Estimates from a network trained on simulations (not calculations).

## Li2Mo3Se4 in #148
ML-r2SCAN and r2SCAN+rVV10 results
optical permittivity ε_opt: 10.8

## AgCd2InSe2S2 in #8
ML-HSE06 results
optical permittivity ε_opt: 6.20

## Hf2Ga2CuSb2O13 in Pc
ML-r²SCAN results
clamped-ion permittivity ε∞ computed with the r2SCAN functional: 4.49

## ZnCo5AgCl8F12 in #4
ML-r2SCAN+U and HSE06 results
optical permittivity ε_opt: 4.31

## Fe2Ge2O7 in #12
ML-HSE06 results
optical permittivity ε_opt: 3.96

## LiTl3W2O8 in #186
ML-r²SCAN results
optical permittivity ε_opt: 3.82

## Ga8Ag2Te14PdAu7 in #1
ML-HSE06 results
optical permittivity ε_opt: 11.6

## Gd2Be2HfO7 in #113
ML-r²SCAN results
optical permittivity ε_opt: 3.93